Estimates, from a fitted model

For each compound: ML-estimated average volume per atom [Å³]; ML-estimated rigidity modulus [GPa]
B3.94Cd0.06C 7.7, 178
MgGaAgS3 22, 20.3
Ba3Tb2Br2O5 (I4/mmm) 21, 32.2
TiAl4O8 10.1, 102
LaAl3B4S12 (No. 155) 19.5, 21.3
GeO3H4 10.2, 12.0
DyPbIr 22, 43.3
GdFe2B2 12.3, 87
K2NaGdV2O8 15.7, 26.3
Li3SbF8 (No. 15) 10.9, 25.2
Br6LaLiRb2 34, 8.0
La21Fe8Sn7N12 22, 35.8
Cl7H8KMg3O4 15.7, 12.5
Zn2Hg2SF6 14.8, 22.3
CrFSeO3 12.8, 39.7
In4SnS7 23, 21.2
Sr4TiN4 18.6, 34.8
RbTi3Ge2P6O25 13.5, 45.1
H8Te2C4ClNO2 13.1, 6.7
Cs4MnBr6 40, 6.9
Ba4Zr3Zn2SO15 14.4, 55
NaIn2Se3 27, 15.0
CaLiH3 9.8, 52
Na5Sm4Si4O16F 12.9, 48.8
Sm2Sn3As3I9 35, 11.6
MnF6C4O6 13.4, 9.5
CsSiBiO4 18.1, 24.2
GeRe2O6 10.4, 115
Ru3Si 13.1, 118
Ba2Al(LaO3)2Cl 18.0, 42.2
YbGd2BrO4 16.5, 43.8
Cs2Mg3Te4 (No. 72) 37, 9.7